Neural-network predictions (not first-principles results).

HgPtTeO6 (P-31c) was studied in ML-r2SCAN+rVV10, where its mh equals 2.56 m₀.
Within ML-r2SCAN+rVV10, Cs4BeTe3As3IrS9 (P-1) is found to have a mh of 3.01 m₀.
CsK2FeMoF9 (Pnma) was studied in ML-r2SCAN+U, where its mh equals 19.4 m₀.
Within ML-r2SCAN+rVV10, SrAu2F8 (C2/m) is found to have a mh of 4.9 m₀.
MgCo2F6 (P-1) was studied in ML-r2SCAN+U, where its mh equals 26.1 m₀.
Within ML-r2SCAN+U, NaLiCdGeO4 (Pc) is found to have a mh of 5.2 m₀.
Na6NiI8 (Fm-3m) was studied in ML-r2SCAN+U+rVV10, where its mh equals 1.69 m₀.
Within ML-r2SCAN, Cu10Sr2Fe3Sn5S20 (I222) is found to have a mh of 3.10 m₀.
Within ML-r2SCAN+U, Sr12AlCr10O30 (P1) is found to have a mh of 15.7 m₀.
ZrAgNSe (P4/nmm) was studied in ML-r2SCAN, where its mh equals 0.47 m₀.
RbLi2NiF5 (Immm) was studied in ML-r2SCAN, where its mh equals 9.7 m₀.
Within ML-r2SCAN, BiBO3 (Pnma) is found to have a mh of 1.59 m₀.